Values estimated by a neural network for known or invented materials

At the ML-r²SCAN+rVV10 shifted to the HSE06 gap level, cubic Tl$_2$LiScBr$_6$ (#225) shows an optical absorption edge at 1 μm⁻¹ (direct transitions only) of 4.38 eV. According to ML-r²SCAN+U shifted to the HSE06 gap, VAs3(PO4)4 (Pmmn) has an optical absorption edge at 1 μm⁻¹ (direct transitions only) of 4.15 eV. According to ML-r²SCAN+U shifted to the HSE06 gap, tetragonal Ba$_2$SrV$_3$O$_9$ (#88) has an optical absorption edge at 1 μm⁻¹ (direct transitions only) of 2.36 eV. At the ML-r²SCAN+rVV10 shifted to the HSE06 gap level, K2PoI6 (P4/mnc) shows an optical absorption edge at 1 μm⁻¹ (direct transitions only) of 2.53 eV. According to ML-r²SCAN shifted to the HSE06 gap, monoclinic Ca$_3$NbO$_5$ (#4) has an optical absorption edge at 1 μm⁻¹ (direct transitions only) of 1.80 eV. At the ML-r²SCAN shifted to the HSE06 gap level, LiY2MgOsO7 (C2/c) shows an optical absorption edge at 1 μm⁻¹ (direct transitions only) of 2.73 eV. At the ML-r²SCAN shifted to the HSE06 gap level, K2CeCdO4 (P2/m) shows an optical absorption edge at 1 μm⁻¹ (direct transitions only) of 4.10 eV. At the ML-r²SCAN+rVV10 shifted to the HSE06 gap level, orthorhombic Ga$_2$S$_3$ (#62) shows an optical absorption edge at 1 μm⁻¹ (direct transitions only) of 3.45 eV. According to ML-r²SCAN+rVV10 shifted to the HSE06 gap, monoclinic C$_{16}$H$_8$F$_4$N$_2$ (#15) has an optical absorption edge at 1 μm⁻¹ (direct transitions only) of 3.92 eV. At the ML-r²SCAN+rVV10 shifted to the HSE06 gap level, Cs10Np3Pa2Cl18F12 (P-1) shows an optical absorption edge at 1 μm⁻¹ (direct transitions only) of 2.19 eV. At the ML-r²SCAN+U shifted to the HSE06 gap level, KMoP2O7 (P21/c) shows an optical absorption edge at 1 μm⁻¹ (direct transitions only) of 4.40 eV. At the ML-r²SCAN+rVV10 shifted to the HSE06 gap level, AgMgSiTe3 (C2/m) shows an optical absorption edge at 1 μm⁻¹ (direct transitions only) of 1.86 eV. At the ML-r²SCAN shifted to the HSE06 gap level, CsTeNbO6 (P21/c) shows an optical absorption edge at 1 μm⁻¹ (direct transitions only) of 4.61 eV. According to ML-r²SCAN shifted to the HSE06 gap, monoclinic ScMoN$_3$ (#11) has an optical absorption edge at 1 μm⁻¹ (direct transitions only) of 2.32 eV. According to ML-r²SCAN+rVV10 shifted to the HSE06 gap, triclinic ZnAs$_2$SeS$_3$ (#1) has an optical absorption edge at 1 μm⁻¹ (direct transitions only) of 2.18 eV. At the ML-r²SCAN+U shifted to the HSE06 gap level, monoclinic La$_3$ZrTi$_2$Ga$_2$O$_{12}$ (#12) shows an optical absorption edge at 1 μm⁻¹ (direct transitions only) of 1.57 eV. According to ML-r²SCAN+U shifted to the HSE06 gap, monoclinic Ca$_5$Ni$_5$O$_{14}$ (#5) has an optical absorption edge at 1 μm⁻¹ (direct transitions only) of 2.59 eV. According to ML-r²SCAN shifted to the HSE06 gap, trigonal RbLuMo$_2$O$_8$ (#164) has an optical absorption edge at 1 μm⁻¹ (direct transitions only) of 5.59 eV. According to ML-r²SCAN+U shifted to the HSE06 gap, orthorhombic Ca$_5$V$_5$O$_{14}$ (#31) has an optical absorption edge at 1 μm⁻¹ (direct transitions only) of 1.57 eV. According to ML-r²SCAN+rVV10 shifted to the HSE06 gap, trigonal ordered W$_{1.5}$Mo$_{0.5}$S$_7$ (#156) has an optical absorption edge at 1 μm⁻¹ (direct transitions only) of 2.27 eV. According to ML-r²SCAN+rVV10 shifted to the HSE06 gap, KSbTeS (R3m) has an optical absorption edge at 1 μm⁻¹ (direct transitions only) of 1.83 eV. According to ML-r²SCAN shifted to the HSE06 gap, SiGe3CF12 (Pnma) has an optical absorption edge at 1 μm⁻¹ (direct transitions only) of 7.13 eV. At the ML-r²SCAN shifted to the HSE06 gap level, monoclinic Co$_3$BiP$_{16}$O$_{40}$ (#8) shows an optical absorption edge at 1 μm⁻¹ (direct transitions only) of 4.58 eV. At the ML-r²SCAN+rVV10 shifted to the HSE06 gap level, monoclinic KAuPSeO$_2$ (#12) shows an optical absorption edge at 1 μm⁻¹ (direct transitions only) of 2.86 eV.